The (103) surface of Sc2SeRu3 (space group P4/mmm) was studied in ML-r2SCAN meta-GGA, where its surface energy σ equals 1.6 J/m^2.
Within ML-r2SCAN meta-GGA, orthorhombic SrMgC(PO₄)₂ (space group Cmcm, orthorhombic) is found to have a modulus of elasticity in shear of 42 GPa.
The (001) surface of YSb3Se6 (space group Pm) was studied in ML-r2SCAN+D4, where its E_vac − E_VBM equals 5.7 eV.
triclinic C₁₃H₁₆O₂ (space group P1̄, triclinic) was studied in ML-r2SCANh, where its static k value equals 3.6.
Within ML-RPBE, the (011̄2) face of rhombohedral MnPO₃ (space group R3̄, rhombohedral) is found to have an E_ads of CO (RPBE) of -0.2 eV.
The (101) face of monoclinic MnFeIn₂O₆ (space group Pc, monoclinic) (from the bulk band edges) was studied in ML-HSE06 hybrid DFT, where its E_vac − E_VBM equals 6.2 eV.
Within ML-HSE06 hybrid DFT, monoclinic RbIn₅S₈ (space group C2/m, monoclinic) is found to have an estimated energy gap of 2.3 eV.
A Rbᵢ center in orthorhombic Rb₂CuAs (space group Cmcm, orthorhombic) was studied in ML-r2SCAN+rVV10 with HSE06 band edges (remark: further charges may be stable), where its (+/0) donor level above the valence band equals 1.7 eV.
Within ML-HSE06 hybrid DFT, rhombohedral Y₁₆O₂₅ (space group R3, rhombohedral) is found to have an estimated energy gap of 4.0 eV.
Within ML-r2SCAN meta-GGA, tetragonal C₃Hg₂ (space group P4/mbm, tetragonal) is found to have an estimated energy gap of 0.0 eV.
The (110) surface of NiGe (space group P213) was studied in ML-RPBE, where its energy of carbon adsorption with the revised Perdew–Burke–Ernzerhof (RPBE) functional equals 3.3 eV.
Within an ML model of a dielectric-dependent hybrid + spin-orbit coupling, β-Ga₂O₃/β-AlIn₀.₂₅Ga₀.₇₅O₃, pseudomorphic on β-Al₀.₂₅Ga₁.₇₅O₃(2̄01) (remark: this method failed a lab check) is found to have a barrier height for holes going from β-Ga₂O₃ to β-AlIn₀.₂₅Ga₀.₇₅O₃ of 0.0 eV.
Within ML-r2SCAN+rVV10 with HSE06 band edges, a Ba₃GeO(010) [Pnma]/zinc silicon nitride (010) [Pna2₁] junction is found to have a barrier height for holes going from Ba₃GeO to ZnSiN₂ of 2.9 eV.
bismuth oxybromide (001) [P4/nmm] on top of HgCdO₂(111̄) [C2/m] was studied in ML-r2SCAN+rVV10 (remark: this method failed a lab check), where its work of separation W_sep equals 0.3 J/m^2.
Within ML-HSE06 hybrid DFT, monoclinic MgFeCo₂Al (space group C2/m, monoclinic) is found to have an estimated energy gap of 0.0 eV.
The Ta_Sb + Sb_Ta antisite pair in trigonal Mg₄Ta₃Sb₄S₈ (space group P3, trigonal) (charge: 0) was studied in ML-r2SCAN meta-GGA, where its total energy change on exchanging the positions of two nearby atoms equals 4.7 eV.
amorphous Ca0.6Hf0.4O1.4 on 4H-SiC was studied in ML-r2SCAN with hybrid band edges (remark: a learned potential made the glass; this method failed a lab check), where its conduction band offset (Ca₀.₆Hf₀.₄O₁.₄ relative to 4H-SiC) equals 0.1 eV.
titanium nitride (100) [Fm3̄m] on top of silver(111) [Fm3̄m] was studied in ML-r2SCAN+rVV10 (remark: this method failed a lab check), where its work of separation W_sep equals 1.3 J/m^2.
Within ML-r2SCAN meta-GGA, Sc₃CoC₄ on β-Ga₂O₃(2̄01) is found to have an energy per unit interface area of -3.9 J/m^2.
Within ML-r2SCAN meta-GGA, Sr5Al2 (space group Ibam) is found to have a bare plasma frequency ω_pl of 0.8 eV.
Within ML-r2SCAN with HSE06 band edges, a La_Li center in orthorhombic LiLaAl₄S₈ (space group Fddd, orthorhombic) (at the chemical potential limit most favorable to the defect) (remark: further charges may be stable) is found to have a formation energy (E_F = E_g/2) of -0.2 eV.
Within ML-r2SCAN meta-GGA, CaLu3CO3 (space group Pmmm) is found to have a modulus of elasticity in shear of 112 GPa.
InGa3As2O10 (space group R3m) was studied in ML-r2SCAN meta-GGA, where its effective mass of holes equals 7 m0.
Ca3Au on GaN(000-1) was studied in ML-r2SCAN meta-GGA, where its energy per unit interface area equals 0.7 J/m^2.
Within ML-r2SCAN with HSE06's shift, amorphous In–Ge–Sb–Se (6 at.% In, 15 at.% Ge, 15 at.% Sb and 64 at.% Se) (remark: a learned potential made the glass; this method failed a lab check) is found to have an estimated Tauc bandgap E_g of 1.6 eV.
Within ML-r2SCAN+rVV10 with HSE06 band edges, a RbTbS₂(101̄4) [R3̄m]/dicopper tin trisulfide (010) [Cc] junction (remark: 4f levels left out) is found to have a barrier height for holes going from RbTbS₂ to Cu₂SnS₃ of -1.0 eV.
monoclinic La₄MgO₇ (space group C2/m, monoclinic) was studied in ML-r2SCAN meta-GGA, where its modulus of elasticity in shear equals 54 GPa.
Within ML-r2SCAN+U, tetragonal LiBa₂ScO₄ (space group P4/mmm, tetragonal) is found to have a bulk modulus B_0 of 91 GPa.
The (111) surface of Ti4CuNi6Te17 (space group P4/mmm) was studied in ML-r2SCAN+rVV10, where its surface energy σ equals 0.5 J/m^2.
Nb4ScMo (space group P-3m1) was studied in ML-r2SCAN meta-GGA, where its bare plasma frequency ω_pl equals 5.1 eV.
Within ML-r2SCAN+rVV10, amorphous AlLaOx (Al:La = 64:36) (remark: a learned potential made the glass) is found to have a gravimetric density of 4.5 g/cm³.
Within ML-r2SCAN on a learned potential's paths, Naᵢ diffusion in orthorhombic RbNa₂PO₄ (space group Pna2₁, orthorhombic) (ion charge: 2, path: the easiest) is found to have a migration barrier of 0.2 eV.